# ML estimates (not calculations)

Task: estimate the ML-DFT-r2SCAN result for Sr5As5Si [P-6m2].
Answer: elastic stiffness constant C13 25 GPa